formula & symmetry & system & method & remark & result \\
\hline
Au with S in solid solution (750 K) & - & - & ML-r2SCAN meta-GGA & - & ΔG_seg at grain boundaries -0.65 eV \\
In2AlSb3 & I-4m2 & Sn on In's site & ML-r2SCAN+rVV10 with HSE06 band edges & further charges may be stable & (+/0) donor level above the valence band 0.93 eV \\
Cr3MnBi4O12 & P-1 & - & ML-r2SCAN+U & - & shear modulus 75 GPa \\
GaCsO2(010) & C2/c & - & ML-r2SCAN meta-GGA & - & ionization energy 4.03 eV \\
ordered Ba0.25Sr0.25Ca0.5F2 & I-4 & - & ML-HSE06 hybrid DFT & - & optical permittivity ε_opt 2.14 \\
AlSb(001) contacted by Y2In & - & - & ML-r2SCAN meta-GGA & - & interface energy E_int -0.73 J/m^2 \\
a-SiO2/a-HfO2 heterostructure with a ternary oxide interlayer of 50 cation% Al and 50 cation% La at a cation sheet density of 10.9×10¹⁴ cm⁻² & - & - & ML-r2SCAN meta-GGA & a learned potential made the glass; this method failed a lab check; the HfO2 is largely crystalline & change in threshold voltage -0.351 V \\
CuSrH4(001) & I4/mcm & from the bulk band edges & ML-r2SCAN meta-GGA & - & ionization energy 4.81 eV \\
a-BCN (atomic ratio B:C:N = 6:90:4, mass density 2.846 g cm⁻³) & - & - & ML-r2SCAN+rVV10 & a learned potential made the glass & elastic modulus 546 GPa \\
Y5Ni4AsPPd5 & P-42m & As_Ni + Ni_As antisite pair, charge: 0 & ML-r2SCAN meta-GGA & - & formation energy of a pair of neighbouring anti-site defects 1.30 eV \\
a-AsSbTeSe (atomic ratio As:Sb:Te:Se = 30:23:25:22) & - & - & an ML model of a learned potential & - & density 5.27 g/cm3 \\
MgNaAs & P4/nmm & neutral arsenic-site vacancy (VAs), As-rich regime & ML-r2SCAN meta-GGA & - & ΔEf 3.95 eV \\
NaScMgWO6 & P-1 & - & ML-HSE06 hybrid DFT & - & estimated band gap Eg 4.87 eV \\
NiFrF3(01-12) & R-3m & from the bulk band edges & ML-r2SCAN+U & - & ionization energy 6.19 eV \\
Ir9Te4(10-1) & P21/c & - & ML-r2SCAN meta-GGA & - & specific surface energy 0.45 J/m^2 \\
Mg0.8125Zn0.1875Se–In0.375Ga0.625As0.875Sb0.125 heterointerface grown on ZnTe(001) & - & - & ML-HSE06+SOC & this method failed a lab check & valence band offset ΔEv (positive if lower in In0.375Ga0.625As0.875Sb0.125) -1.72 eV \\